Estimates for ideal, clean interfaces

With ML-r2SCAN+rVV10, we obtain for a film of hexagonal GaN(11-20) on Cr₂O₃(01-12) an ideal work of separation (W_sep) of 3.07 J m-2.
With ML-r2SCAN+rVV10, we obtain for a film of ScTe(10-10) on K₂PdCl₄(100) (remark: this method failed a lab check: work of separation) an ideal work of separation (W_sep) of 0.2 J m-2.
With ML-r2SCAN+rVV10, we obtain for a film of cubic GaN(110) on GaSb(110) an ideal work of separation (W_sep) of 1.15 J m-2.
With ML-r2SCAN+rVV10, we obtain for the TaN-terminated TaN(11−21) (ε-TaN structure)–TiN(001) interface (remark: this method has passed no lab check, and failed one on pairs that react) a separation work of 2.49 J m-2.
Calculations on a film of V₂C(111) on Ca₄Sb₂O(001) with ML-r2SCAN+rVV10 (remark: this method failed a lab check: work of separation) yield an ideal work of separation (W_sep) of 1.52 J m-2.
Calculations on a film of Pt(110) on Fe₃O₄(110) with ML-r2SCAN+rVV10 yield an ideal work of separation (W_sep) of 3 J m-2.
With ML-r2SCAN+rVV10, we obtain for a film of MgAg(111) on Y₂C(0001) an ideal work of separation (W_sep) of 2.05 J m-2.
With ML-r2SCAN+rVV10, we obtain for a film of Ta(110) on Sr₄P₂O(001) (remark: this method failed a lab check: work of separation) an ideal work of separation (W_sep) of 1.54 J m-2.